Estimated by a model fitted to DFT

Formula  Method  Remark  Result
Tl(0001)–ZrO2(111) (baddeleyite structure) interface  surrogate r²SCAN+rVV10  this method failed a lab check: a work of adhesion's change between two substrates  reversible work per unit area to separate the interface into two free surfaces 0.46 J/m²
Pm-3m Ti3InN(110) on R-3m Ge4As2Te7(0001)  surrogate r²SCAN+rVV10  this method failed a lab check: work of separation  work per unit area to separate the interface into two free surfaces 2.5 J/m²
Im-3m W(110) on Pnma LaGaO3(100)  surrogate r²SCAN+rVV10  this method failed a lab check: work of separation  work per unit area to separate the interface into two free surfaces 2.4 J/m²
Pnma Ca2Si(100) on R-3m RbNdSe2(10-14)  surrogate r²SCAN+rVV10  -  work per unit area to separate the interface into two free surfaces 0.87 J/m²
Ta(100) [Im-3m]/Li2Se(110) [Fm-3m]  surrogate r²SCAN+rVV10  this method failed a lab check: work of separation  work per unit area to separate the interface into two free surfaces 1.11 J/m²
Fm-3m YB12(111) on Pm-3m TiIr3(111)  surrogate r²SCAN+rVV10  -  work per unit area to separate the interface into two free surfaces 5.98 J/m²
WP2(010) [Cmc21]/AlSb(100) [F-43m]  surrogate r²SCAN+rVV10  this method failed a lab check: work of separation  work per unit area to separate the interface into two free surfaces 1.3 J/m²
In(101)–MoO2(−101) (tugarinovite type) interface  surrogate r²SCAN+rVV10  this method has passed no lab check, and failed one on pairs that react  reversible work per unit area to separate the interface into two free surfaces 0.75 J/m²